trigonal aluminum ruthenium oxide AlRuO<sub>3</sub> [P31c, #159] was studied in ML-r²SCAN+rVV10, where its predicted energy gap equals 0.05 eV.
tetragonal Ag<sub>5</sub>OF<sub>4</sub> [I4/m, #87] was studied in ML-r²SCAN, where its predicted energy gap equals 0.00 eV.